# Surrogate-model predictions for real and hypothetical materials (not calculations)

Task: estimate the ML-r2SCAN+rVV10 with HSE06 band edges result for NbAs(001) on top of CaZn2P2(0001) (remark: this method failed a lab check).
Answer: barrier height ΦBn 0.71 eV

Q: What does ML-r2SCAN+rVV10 with HSE06 band edges give for NiSi(001) on top of BaSe3(100) (remark: this method failed a lab check)?
A: The barrier height ΦBn is 1.05 eV.